Learned estimates of DFT results for possibly hypothetical materials (not calculations)

ML-DFT (r2SCAN) run on U2PtC2 [I4/mmm] finished: reflectance (550 nm) = 46.4 %
ML-DFT (r2SCAN) run on SiNiAu5 [Cmmm] finished: reflectance (550 nm) = 61.1 %